ML estimates (not first-principles results).

With ML-r²SCAN+rVV10, we obtain for amorphous Se₃₆S₂₇Ge₂₆Si₁₁ (remark: a learned potential made the glass) an E-modulus of 18.4 GPa.

With ML-r²SCAN with HSE06 band edges, we obtain for the AlGaSb₂(001)–MgGa₂ interface (remark: this method failed a lab check) an electron barrier height of 0.38 eV.

Calculations on Au₃Mo₂Ti(PO₄)₆ (P1, triclinic) with ML-r²SCAN+U yield an effective hole mass of 13.6 m_e.

With ML-DFT (r2SCAN), we obtain for Fe4Pd5Te (P4/mmm) an ωp of 4.83 eV.

Calculations on Si in dilute solid solution in alpha-tantalum metal with ML-DFT (r2SCAN) yield an enthalpy of dissolution of the solute from its elemental form of -0.68 eV.

With ML-HSE06 + SOC, we obtain for the Si/In₀.₁₈₇₅Ga₀.₈₁₂₅P heterojunction (substrate: AlP(001)) (remark: this method failed a lab check) a conduction band offset (In₀.₁₈₇₅Ga₀.₈₁₂₅P relative to Si) of 0.60 eV.

Calculations on the neutral point defect V_Ni in Sc₃Ni₄Pt₂ (Immm, orthorhombic) (Ni-rich) with ML-DFT (r2SCAN) yield an E_form of 1.02 eV.

Calculations on Fe3Al3Sn2 (P-1) with ML-DFT (r2SCAN) yield an estimated energy gap of 0.00 eV.

With an ML model of a learned potential, we obtain for amorphous Sb59Ta32Al9 oxide a mass density ρm of 5.13 g/cc.

With ML-DFT (r2SCAN), we obtain for the InGaAs₂(110)–LaSn₃ interface an interface energy E_int of 0.14 J m-2.

With ML-DFT (r2SCAN), we obtain for amorphous Se₄₃Si₂₅S₂₃Nb₉ (remark: a learned potential made the glass) a zero-frequency dielectric constant of 6.79.

Calculations on a film of B2 TmTl(110) on tetragonal AgAlSe₂(110), lattice match 3 with ML-r²SCAN+rVV10 with HSE06 band edges (remark: this method failed a lab check; 4f levels left out) yield an electron barrier height of 0.39 eV.